Learned estimates of DFT results for possibly hypothetical materials (not first-principles results):

formula & space group & method & result \\
\hline
Mn$_5$Co$_{14}$Mo$_5$(111) surface & No. 225 & ML-r2SCAN & surface energy γ 2.57 J m-2 \\
Yb$_7$HoMg$_3$Si$_{14}$Ru$_{14}$ & No. 139 & ML-r2SCAN & heat of formation -0.79 eV/atom \\
Ti$_3$Pd$_6$Bi$_5$(111) surface & No. 59 & ML-r2SCAN & WF 4.20 eV \\
ThNiB(10$\bar{1}$1) surface & No. 187 & ML-r2SCAN & surface energy γ 1.42 J m-2 \\